Machine-learning estimates, not calculations

Formula; Method; Remark; Interface separation energy [J m-2]
MoSi2 (001) grown on hexagonal NbN (10-11); surrogate r2SCAN+rVV10; -; 3.46
Mo2C (010) grown on AlTi4N3 (0001); surrogate r2SCAN+rVV10; -; 5.06
TiN (100) grown on AgBr (110); surrogate r2SCAN+rVV10; this method failed a lab check: work of separation; 0.78
Co2FeAl (111) grown on NbSb2 (001); surrogate r2SCAN+rVV10; -; 4.01